Machine-learning estimates, not calculations

NbC (100) [Fm-3m]/TaP (103) [I4<sub>1</sub>md] junction by surrogate r2SCAN+rVV10 → work of separation 1.68 J/m²
SmRh (111) [Pm-3m]/K<sub>3</sub>As (0001) [P6<sub>3</sub>/mmc] junction by surrogate r2SCAN+rVV10 (remark: this method failed a lab check: work of separation) → work of separation 1.1 J/m²
BaTiF<sub>6</sub> (01-12) [R-3m]/HfS<sub>3</sub> (001) [P2<sub>1</sub>/m] junction by surrogate r2SCAN+rVV10 → work of separation 0.22 J/m²
Im-3m Na(111) on Pm-3m Ti3AlN(110) by surrogate r2SCAN+rVV10 → work of separation 1.17 J/m²
ThP (100) [Fm-3m]/W (110) [Im-3m] junction by surrogate r2SCAN+rVV10 → work of separation 2.98 J/m²
Zr<sub>2</sub>Si (101) [I4/mcm]/Ni (110) [Fm-3m] junction by surrogate r2SCAN+rVV10 → work of separation 4.41 J/m²
CrN (100) [Fm-3m]/AgAlS<sub>2</sub> (101) [I-42d] junction by surrogate r2SCAN+rVV10 → work of separation 1.36 J/m²
YB<sub>4</sub> (001) [P4/mbm]/Nb<sub>3</sub>Al<sub>2</sub>C (100) [P4<sub>1</sub>32] junction by surrogate r2SCAN+rVV10 → work of separation 4.11 J/m²
Fm-3m Ni(100) on Fm-3m Al(110) by surrogate r2SCAN+rVV10 → work of separation 4.12 J/m²
YB<sub>2</sub> (10-11) [P6/mmm]/ThN (100) [Fm-3m] junction by surrogate r2SCAN+rVV10 → work of separation 1.72 J/m²
Pb (111)/Mo<sub>2</sub>N (100) (anti-anatase type) by surrogate r2SCAN+rVV10 (remark: this method has passed no lab check, and failed one on pairs that react) → work of separation 1.73 J/m²
P42/mnm MgSb2O6(001) on P4/nmm BaHfN2(001) by surrogate r2SCAN+rVV10 → work of separation 1.54 J/m²
Ni<sub>5</sub>Ge<sub>3</sub> (100) [C2]/PdGa (111) [P2<sub>1</sub>3] junction by surrogate r2SCAN+rVV10 → work of separation 3.01 J/m²
NbRu (101) [P4/mmm]/Pd<sub>3</sub>Sn (110) [Pm-3m] junction by surrogate r2SCAN+rVV10 → work of separation 3.81 J/m²
CaCd<sub>2</sub>P<sub>2</sub> (10-11) [P-3m1]/SiO<sub>2</sub> (100) [P4<sub>1</sub>2<sub>1</sub>2] junction by surrogate r2SCAN+rVV10 → work of separation 1.84 J/m²
CuAu(101) on NiGe(111) (MnP structure) by surrogate r2SCAN+rVV10 (remark: this method has passed no lab check, and failed one on pairs that react) → work of separation 2.33 J/m²
Os (10-10) [P6<sub>3</sub>/mmc]/NbAs (101) [I4<sub>1</sub>md] junction by surrogate r2SCAN+rVV10 → work of separation 4.11 J/m²
RhSi (110) [P2<sub>1</sub>3]/ThN (110) [Fm-3m] junction by surrogate r2SCAN+rVV10 → work of separation 2.48 J/m²
YPt<sub>3</sub> (100) [Pm-3m]/SrNbO<sub>3</sub> (010) [Pnma] junction by surrogate r2SCAN+rVV10 → work of separation 3.12 J/m²
P4/mbm Ta3B2(110) on P63/mmc Tl(10-11) by surrogate r2SCAN+rVV10 → work of separation 2.18 J/m²
Fm-3m DyH2(110) on P21/c Pt5Se4(001) by surrogate r2SCAN+rVV10 → work of separation 2.01 J/m²
WC (10-10) [P-6m2]/Si (100) [Fd-3m] junction by surrogate r2SCAN+rVV10 (remark: this method failed a lab check: work of separation) → work of separation 3.32 J/m²
MgB<sub>2</sub> (0001) [P6/mmm]/KYS<sub>2</sub> (0001) [R-3m] junction by surrogate r2SCAN+rVV10 (remark: this method failed a lab check: work of separation) → work of separation 0.58 J/m²
HfSe<sub>2</sub> (0001) [P-3m1]/CuInS<sub>2</sub> (101) [I-42d] junction by surrogate r2SCAN+rVV10 → work of separation 0.21 J/m²
Mo<sub>5</sub>Si<sub>3</sub> (101) [I4/mcm]/Cu<sub>2</sub>SnTe<sub>3</sub> (121) [Imm2] junction by surrogate r2SCAN+rVV10 → work of separation 2.75 J/m²
HfB<sub>2</sub> (10-11) [P6/mmm]/Nb (110) [Im-3m] junction by surrogate r2SCAN+rVV10 → work of separation 4.2 J/m²
Ba<sub>3</sub>V<sub>2</sub>O<sub>8</sub> (0001) [R-3m]/K<sub>3</sub>Sb (0001) [P6<sub>3</sub>/mmc] junction by surrogate r2SCAN+rVV10 → work of separation 0.93 J/m²
CdSnAs<sub>2</sub> (110) [I-42d]/SiC (110) [F-43m] junction by surrogate r2SCAN+rVV10 → work of separation 1.77 J/m²
Nb<sub>3</sub>Si<sub>2</sub> (110) [P4/mbm]/SnO<sub>2</sub> (110) [P4<sub>2</sub>/mnm] junction by surrogate r2SCAN+rVV10 (remark: this method failed a lab check: work of separation) → work of separation 2.96 J/m²
Zn(0001) on AlPO4(10−12) (berlinite structure) by surrogate r2SCAN+rVV10 (remark: this method failed a lab check: a work of adhesion's change between two substrates) → work of separation 0.28 J/m²
Cmcm NbB(010) on P63/mmc Ti2InN(0001) by surrogate r2SCAN+rVV10 → work of separation 4.47 J/m²
TiRe (100) [Pm-3m]/SrO (100) [Fm-3m] junction by surrogate r2SCAN+rVV10 (remark: this method failed a lab check: work of separation) → work of separation 1.27 J/m²